Within ML-r²SCAN+rVV10, Ni1 Pd3 Sn1 Te1 (Pmn21) is found to have a shear modulus of 32.9 GPa.